Estimates, from a fitted model

For each compound: ML-estimated band gap [eV]; ML-estimated Debye temperature [K]; ML-estimated volume per atom [Å³/atom]; ML-estimated formation enthalpy [eV/atom]; ML-estimated modulus of compression [gigapascals]
Pb0.92In0.08S 0.80, 190, 26.0, -0.50, 46
Cd0.05Sn0.95Te2 0.38, 160, 31.9, -0.23, 29
Ba4.75Ca0.25In4Te4S7 2.19, 180, 31.1, -1.5, 37
Zn0.9Hg0.1Sc2Se4 1.29, 250, 23.7, -1.6, 71
ordered Bi3Se5I0.5Br1.5 (No. 62) 0.99, 150, 28.7, -0.36, 28
FeTi2O10P0.8As1.2 2.12, 490, 12.10, -2.4, 100
Ag2BaSiSe4 1.79, 180, 25.8, -0.9, 42
PbBi0.07Sb1.93Te4 0.24, 170, 32.2, -0.20, 39
CsBaFeCl6 2.57, 160, 29.7, -2.0, 18
TlNbK2Se4 2.08, 140, 31.6, -1.0, 18
ordered KGa0.5Al0.5Te2 (No. 82) 1.93, 170, 32.5, -0.9, 19
Cd0.12Ba0.88Te 2.63, 160, 40.0, -1.8, 33
CdTlYSe3 (No. 63) 1.83, 180, 27.5, -1.2, 35
Si0.09Ge0.91 0.81, 370, 22.3, -0.04, 77
Li2FeH2C5N6O2 3.52, 350, 13.26, -0.41, 26
In0.08As0.92S 2.03, 180, 25.2, -0.21, 14
NbTiAl0.85Ga0.15O6 3.44, 680, 10.69, -3.1, 200
Tl2InGa0.98Al0.02Te4 0.90, 140, 31.4, -0.41, 21
Mn(BrO3)2 2.60, 250, 15.12, -0.43, 21
Zn2K2Se3 2.94, 220, 27.0, -1.1, 30
BaPdP4O12 2.74, 340, 14.20, -2.4, 39
SrCu0.85Ag0.15SF 2.97, 330, 17.25, -2.3, 74
Mg0.83Ca0.17O 7.17, 830, 10.14, -3.1, 150
Sn0.12Te0.08Pb0.88Se0.92 0.12, 180, 29.0, -0.48, 50
CaLiH3 3.83, 750, 9.83, -0.59, 43
Ga2Sr3TeO9 3.99, 490, 12.16, -2.5, 160
Al0.77In0.23As0.7Sb0.3 1.66, 310, 25.5, -0.42, 66
In5RbSe7 1.73, 160, 29.5, -0.75, 25
In8Te9Se3 (P-1) 1.11, 160, 34.2, -0.48, 24
InCuGeSe3.4S0.6 1.49, 220, 24.4, -0.48, 43
YDySe3 1.60, 240, 25.4, -2.1, 67
Pb1.96Si0.04Ti4O9F2 (No. 12) 3.04, 400, 12.49, -2.9, 120